Estimates, from a fitted model

# ML-estimated Debye temperature [K]; ML-estimated bulk modulus [gigapascals]; ML-estimated volume per atom [Å³]; ML-estimated Young modulus [GPa]; ML-estimated thermal conductivity κ [W m⁻¹ K⁻¹]
GeRuTa | 280 220 15.2 231 5.0
NiMnTiNb | 360 176 14.1 179 12
Zr3Sb2 | 260 105 22 133 3.8
LaGaPt3 | 240 141 18.4 147 20
K7TaP4 | 200 19.9 32 23.5 1.1
Co19Gd5Ge12 | 390 147 14.5 192 13
Li6TlGe4 | 290 41.5 17.3 57 12
SeCrS3 | 250 26.2 21 43.2 3.1